These calculated values have been blurred a little, so none is exact.

The approximate HSE data give the metastable charge-state transition level (0/-1) under the CBM for a Ge dopant on a La site paired with a La monovacancy in hexagonal La2O3 (remark: the host may rearrange around Ge_La–v_La(0); Ge_La–v_La can rearrange into a lower defect) as about 3.5 eV.
The short answer is that the approximate HSE metastable charge-state transition level (+1/0) under the CBM for a W dopant on a Hf site paired with a Hf monovacancy in HfZrO4 (#7, an ordered alloy) (remark: the host may rearrange around W_Hf–v_Hf(+1); W_Hf–v_Hf can rearrange into a lower defect; a level of W_Hf–v_Hf may be missing) is 4.32 eV.
Within approximate HSE, the metastable charge-state transition level (+7/+6) under the CBM for a C dopant on an O site paired with a N dopant on an O site in baddeleyite (ZrO2) (remark: C_O–N_O(+7) may not be converged; a level of C_O–N_O may be missing) comes to about 4.40 eV.
With approximate HSE, the metastable charge-state transition level (+1/0) under the CBM for Al on Zn's site next to a vacancy of Zn in InGaZnO4 (P2/m, an ordered alloy) is about 1.70 eV.
The approximate HSE result for the metastable charge-state transition level (+1/0) under the CBM of N on O's site next to a vacancy of La in rhombohedral LaAlO3 (R-3c) (remark: the host may rearrange around N_O–v_La(0)) is about 3.2 eV.
For the metastable charge-state transition level (+1/0) under the CBM for S on O's site next to Zn on Ga's site in beta-Ga2O3 (C2/m), the approximate HSE value is about 1.60 eV.
The entry for a N dopant on an O site paired with an O monovacancy in m-ZrO2 records the approximate HSE metastable charge-state transition level (+2/+1) under the CBM as about 3.94 eV.
Going by approximate HSE, the metastable charge-state transition level (+1/0) under the CBM for a N dopant on an O site paired with a Si dopant on a Hf site in m-HfO2 should be 3.05 eV.
In approximate HSE, the metastable charge-state transition level (+6/+5) under the CBM associated with N on O's site next to interstitial F in monoclinic ZrO2 (P21/c) (remark: N_O–F_i(+6) can rearrange into a lower defect; the host may rearrange around N_O–F_i(+6); N_O–F_i(+6) may not be converged; N_O–F_i can rearrange into a lower defect) is 4.35 eV.
The metastable charge-state transition level (-1/-2) under the CBM for a N monovacancy paired with H in an interstitial position in β-Si3N4, according to approximate HSE, is 1.90 eV.
For F on O's site next to a vacancy of Hf in HfZrO4 (Pc, an ordered alloy) (remark: F_O–v_Hf can rearrange into a lower defect), approximate HSE gives the metastable charge-state transition level (-1/-2) under the CBM as about 3.27 eV.
The approximate HSE metastable charge-state transition level (+6/+5) under the CBM for a N dopant on an O site paired with F in an interstitial position in monoclinic ZrO2 (#14) (remark: N_O–F_i(+6) can rearrange into a lower defect; the host may rearrange around N_O–F_i(+6); N_O–F_i(+6) may not be converged; N_O–F_i can rearrange into a lower defect) is about 5.2 eV.
The entry for Al on Zn's site next to Sn on Zn's site in wurtzite ZnO (P63mc) records the approximate HSE metastable charge-state transition level (+2/+1) under the CBM as about 0.51 eV.
We consider a N dopant on an O site paired with a Ta dopant on a Zr site in monoclinic ZrO2, for which the approximate HSE metastable charge-state transition level (+1/0) under the CBM is about 3.88 eV.
Going by approximate HSE, the metastable charge-state transition level (+1/0) under the CBM for a B dopant on a Be site paired with an O monovacancy in bromellite (BeO) (remark: B_Be–v_O can rearrange into a lower defect) should be 2.8 eV.
Checked the approximate HSE metastable charge-state transition level (+8/+7) under the CBM for a S dopant on an O site paired with a Sn dopant on a Hf site in monoclinic HfO2 (remark: S_O–Sn_Hf(+8) has rearranged away from the named sites; the host may rearrange around S_O–Sn_Hf(+8); S_O–Sn_Hf(+8) may not be converged; a level of S_O–Sn_Hf may be missing) and got about 2.0 eV.
